Estimated by a model fitted to DFT

wurtzite GaN, Sn occupying one Ga site next to a single Li atom replacing Ga
functional: ML-estimated HSE06
remark: shallow levels aren't counted
+1/0 ionization level above the VBM: 0.22 eV

SiC (P63mc), cobalt migration by the vacancy mechanism, 4H, on Si's site, paired with a vacancy of Si, charge -1
functional: ML-r2SCAN
migration barrier: 3.67 eV

germanium, Zn substituting for Ge next to a V_Ge vacancy
functional: surrogate HSE06
charge-conserving binding energy for Zn_Ge(-2) + v_Ge(-1) → Zn_Ge–v_Ge(-3): 0.52 eV

wurtzite ZnO, niobium substituting for zinc beside a silver atom occupying a zinc site
functional: ML-estimated HSE06
binding energy (positive if they attract) (Fermi level at the conduction band's bottom): 0.66 eV

monoclinic ZrO2, Sc on Zr's site next to Sn on Zr's site
functional: surrogate HSE06
remark: shallow levels aren't counted
-1/-3 level relative to the VBM: 4.33 eV

rutile TiO2, interstitial Ni atoms with charge +4
functional: estimated r2SCAN
energy barrier for diffusion (excluding formation): 1.55 eV

diamond, single In atom replacing C as a nearest neighbour of S at a site normally held by C
functional: estimated HSE06
binding energy (positive if they attract) (In_C(-1) + S_C(+2) → In_C–S_C(+1)): 2.82 eV

monoclinic HfO2, Ca substituting for Hf next to interstitial N
functional: estimated HSE06
binding energy (positive if they attract) (between neutral defects): 3.77 eV

cubic BN, Ge interstitial, q = 0
functional: ML-r2SCAN
migration barrier: 1.75 eV

SiGe, ordered as zinc blende (the real alloy is random), nearest-neighbor pair of a Na interstitial and a N atom occupying a Ge site
functional: ML-estimated HSE06
binding energy associated with N_Ge(0) + Na_i(+1) → N_Ge–Na_i(+1): 0.3 eV

Y2O3 (Ia-3), -1 state of Co(i), bixbyite
functional: ML-estimated r2SCAN
hopping barrier for long-range diffusion: 1.18 eV

ZnTe (F-43m), single N atom replacing Te in the first coordination shell of interstitial Cr
functional: estimated HSE06
binding energy for N_Te(-1) + Cr_i(0) → N_Te–Cr_i(-1): 0.33 eV

rhombohedral LaAlO3, C at a site normally held by La immediately neighbouring a single F interstitial
functional: estimated HSE06
energy released by the reaction C_La(+3) + F_i(+1) → C_La–F_i(+4): 0.95 eV

β-Si3N4, Be substituting for Si with Hf on the Si sublattice as its nearest neighbour
functional: ML-predicted HSE06
remark: shallow levels aren't counted
location of ε(0/-1) above the valence band edge: 0.86 eV

WC-type TaN, Pt_N–V_N pair
functional: ML-r2SCAN
diffusion barrier: 5.01 eV

Cu2O (Pn-3m), F on the O site paired with Hf at a Cu site
functional: ML-estimated HSE06
remark: shallow levels aren't counted
ε(+2/+1) referenced to the valence band edge: 0.18 eV

zinc-blende AlAs, -1 state of interstitially diffusing I
functional: ML-predicted r2SCAN
migration barrier: 1.17 eV

Hf0.5Zr0.5O2 in hafnia's polar orthorhombic form, with Hf and Zr in alternate (001) planes, complex of Cd substituting for Hf and Ge substituting for Zr
functional: ML-HSE06
binding energy of the neutral pair: 0.59 eV

Si-I, interstitial Fe beside a S atom occupying a Si site
functional: ML-predicted HSE06
charge-conserving binding energy for S_Si(0) + Fe_i(0) → S_Si–Fe_i(0): 0.96 eV

rock-salt MgO, F in place of one O atom next to a missing Mg atom
functional: ML-HSE06
remark: shallow levels aren't counted
transition level above valence band (0/-1): 0.72 eV

zinc-blende InP, Si on In's site next to interstitial Li
functional: ML-estimated HSE06
pair binding energy for a Fermi level at the valence band's top: -0.4 eV

orthorhombic Si2N2O, 1NN complex of the N_O substitutional defect with the Ba-on-Si substitution
functional: ML-estimated HSE06
binding energy associated with Ba_Si(+1) + N_O(+1) → Ba_Si–N_O(+2): 2.78 eV

α-quartz SiO2, interstitially diffusing Pt in the +1 charge state
functional: estimated r2SCAN
migration enthalpy: 0.57 eV

InGaZnO4 (P2/m), first-neighbour pair formed by Sc at a site normally held by Ga and the Sn-on-In substitution, an ordered alloy
functional: ML-predicted HSE06
binding energy when E_F lies at the conduction band's bottom: 0.02 eV

zinc-blende CdTe, Al at a Cd site paired with a C interstitial
functional: ML-estimated HSE06
charge-neutral pair binding energy: 0.41 eV

α-Al2O3, B on Al's site next to Sn on Al's site
functional: ML-HSE06
pair binding energy (B_Al(0) + Sn_Al(+1) → B_Al–Sn_Al(+1)): 0.42 eV

zircon (ZrSiO4), nearest-neighbor pair of interstitial Ni and a missing Si atom
functional: estimated HSE06
remark: shallow levels aren't counted
transition level above valence band (+2/+1): 1.63 eV

bixbyite In2O3, single Ag atom replacing In immediately neighbouring substitutional Ca on the In site
functional: estimated HSE06
remark: shallow levels aren't counted
-1/-2 ionization level above the VBM: 1.7 eV

tetragonal GeO2, Na at an interstitial site directly beside La occupying one Ge site
functional: ML-estimated HSE06
remark: shallow levels aren't counted
transition level above valence band (+2/+1): 0.18 eV

2H-MoS2 (P63/mmc), Hf on Mo's site next to N on S's site
functional: surrogate HSE06
binding energy of the complex formed via Hf_Mo(-2) + N_S(-1) → Hf_Mo–N_S(-3): -0.77 eV

tetragonal SrTiO3, Mo occupying one Sr site and a single Cu atom replacing Sr on neighbouring sites
functional: ML-HSE06
binding energy for E_F pinned at mid-gap: 0.32 eV

wurtzite AlN, calcium replacing an aluminum atom paired with substitutional tantalum on the aluminum sublattice
functional: ML-predicted HSE06
binding energy associated with Ca_Al(-1) + Ta_Al(+1) → Ca_Al–Ta_Al(0): 0.73 eV